Estimated by a model fitted to DFT

Diffusion of C-site I via C vacancies in 4H-SiC (P6₃mc, No. 186) (charge state +3) was studied in estimated HSE, where its migration barrier equals 5.68 eV.